Calculated results with some random noise added

A zirconium atom occupying an aluminum lattice site adjacent to a nitrogen atom occupying an oxygen lattice site in alpha-Al2O3 was studied in approximate HSE, where its binding energy (positive if they attract) (N_O(-1) + Zr_Al(-1) → N_O–Zr_Al(-2)) equals -0.69 eV.